Learned estimates of DFT results for possibly hypothetical materials:

With ML-DFT-r2SCAN, we obtain for Ca2 Co8 Cu1 La14 Ni7 [P6_3/mmc] a reflectance (λ = 450 nm) of 55 %. With ML-r2SCAN shifted to the HSE06 gap, we obtain for F2 Li9 O32 Sn12 Y3 [P-1] an α_dir(589 nm) of 0 per μm. With ML-r2SCAN+rVV10, we obtain for K3PaTe4 [Cmmm] a c-axis hole mass mh,c of 1.0 m_0. Calculations on Zr3NiPd2Cu3 [P-62m] with ML-DFT-r2SCAN yield a colour parameter L* of 78.